Machine-learning estimates, not calculations

{"compound": "monoclinic ZrO2", "space_group": "P21/c", "system": "Ge in place of one Zr atom next to W replacing a Zr atom", "method": "estimated HSE06", "energy lowering upon pairing, Ge_Zr(-2) + W_Zr(0) → Ge_Zr–W_Zr(-2) [eV]": 0.09}
{"compound": "B4 ZnO", "system": "Sc occupying one Zn site as a nearest neighbour of the Cl_O substitutional defect", "method": "ML-estimated HSE06", "binding energy, neutral complex from neutral partners [eV]": -0.75}
{"compound": "zinc-blende GaSb", "system": "nearest-neighbour configuration of a single In atom replacing Ga and the Mo-on-Ga substitution", "method": "ML-estimated HSE06", "binding energy when E_F lies at the valence band's top [eV]": 0.03}
{"compound": "rhombohedral perovskite LaAlO3", "system": "C_Al-Li_La complex", "method": "ML-predicted HSE06", "binding energy (positive if they attract) (between neutral defects) [eV]": 5.34}